Output of a DFT surrogate for materials that may not exist (not first-principles results).

[ML-r²SCAN] Ti5BZn2 (I4/mmm): Im ε_inter at ħω = 1.25 eV = 29.2
[ML-r²SCAN] Sr5Ag2Ir (I4/mcm): unscreened intraband plasma energy = 2.25 eV
[ML-r²SCAN] Mn2PdTe4 (C2/m): product of resistivity and electron mean free path along the least favourable axis = 28.9 ×10⁻¹⁶ Ω m²
[ML-r²SCAN] CaY2PdAu2In3 (P3m1): elastic tensor component C12 = 69 GPa
[ML-r²SCAN shifted to the HSE06 gap] LaGaN2 (Pnma): birefringence Δn at 589 nm = 0.150
[ML-r²SCAN] Ba2Pd8P (Amm2): T_vis of a 10 nm film = 25.8 %
[ML-HSE06] Li2PbF6 (P-31m): α_el = 7.6 Å³ per formula unit
[ML-r²SCAN] Na5MgO2Te (P4/mmm): density = 2.57 g/cm^3
[ML-r²SCAN] VNb2In (Pm): electrical resistivity times electron mean free path (ρ·λ) for transport along the best axis = 14.1 ×10⁻¹⁶ Ω m²
[ML-r²SCAN and HSE06] Rb2CuF4 (Cmce): wavenumber ν̃ of the most intense IR line = 409 cm^-1
[ML-r²SCAN+U] FeGa(PO4)2 (C2/m): energy gain of the FM state over the most stable alternative spin configuration = -7 meV per magnetic atom
[ML-r²SCAN shifted to the HSE06 gap + SOC] Rb3YI2Cl4 (P42/m): Abbe coefficient = 28.6
[ML-r²SCAN shifted to the HSE06 gap] Ca2HgTeO6 (P21/c): birefringence Δn at 589 nm = 0.043
[ML-r²SCAN+rVV10] RaScSe2 (R-3m): minimum unscreened ħω_p over polarizations = 2.97 eV
[ML-r²SCAN] La5Al3As (P63/mcm): formation energy E_f calculated with spin–orbit coupling (SOC) = -0.62 eV atom⁻¹
[ML-r²SCAN+rVV10] AcFeCoBi (P-4m2): cohesive energy (E_coh) = 4.18 eV atom⁻¹
[ML-r²SCAN+rVV10] P63/mmc Zn(0001) on Cmcm TiSi2(001), fit 2: shortest distance across the interface = 2.44 angstrom
[ML-r²SCAN] YAlO2Se (P21/m): centroid of the phonon DOS = 330 cm^-1
[ML-r²SCAN] Ca3Mg3Zn (P21/m): root-mean-square Fermi velocity = 4.73 ×10⁵ m/s
[ML-r²SCAN shifted to the HSE06 gap] Rb3Ag2GaMo4O16 (I-42d): birefringence Δn at 589 nm = 0.0181
[ML-r²SCAN] YbGaO3 (C2/m): formation energy E_f calculated with spin–orbit coupling (SOC) = -2.81 eV atom⁻¹
[ML-r²SCAN] Co4Si3Pd8Pb (I41md): Im ε_inter at ħω = 2 eV = 21.1
[ML-r²SCAN] NaTl3O8 (Pnnm), absolute temperature 300 K: κ_ph = 3.15 W/m-K
[ML-r²SCAN+rVV10 and r²SCAN] KCd4Br2Cl7 (P3): highest thickness-shear piezoelectric coupling K² = 1.4 %